# Surrogate-model predictions for real and hypothetical materials

ML-r²SCAN+rVV10 run on Y4SbPSe2 (space group P2/m) finished: estimated band gap = 0.0 eV
ML-DFT-r2SCAN run on Ta3FeIn3Si2 (space group P-62m) finished: estimated band gap = 0.0 eV
ML-DFT-r2SCAN run on YZn7GaNi14Pd7 (space group P-31m) finished: estimated band gap = 0.0 eV
ML-DFT-r2SCAN run on ScRhSi (space group Pnma) finished: estimated band gap = 0.0 eV
ML-r²SCAN+rVV10 run on C6H17AsBi2O5 (space group P-1) finished: estimated band gap = 3.9 eV
ML-DFT-r2SCAN run on Li2RuO3 (space group P21/m) finished: estimated band gap = 0.4 eV
ML-DFT-r2SCAN run on TiNbMo6 (space group P4/mmm) finished: estimated band gap = 0.0 eV
ML-DFT-r2SCAN run on Ni3V2S8 (space group Cmce) finished: estimated band gap = 0.2 eV
ML-TASK run on Ca3VO4 (space group R-3m) finished: estimated band gap = 2.4 eV
ML-DFT-r2SCAN run on Er4P2IrPt (space group Cmcm) (remark: 4f levels left out) finished: estimated band gap = 0.0 eV
ML-r²SCAN+rVV10 run on Y5Sb4P (space group P4/mbm) finished: estimated band gap = 0.0 eV
ML-DFT-r2SCAN run on RbInW2O8 (space group P-3m1) finished: estimated band gap = 5.3 eV